| formula | space group | case | functional | remark | donor level (1+/0) above Ev [eV] |
|---|---|---|---|---|---|
| Be₃Zn₄Cd₂Te₈Se₄ | P2₁/c | Cd-site In (In_{Cd}) | ML-HSE06 hybrid DFT | further charges may be stable | 1.05 |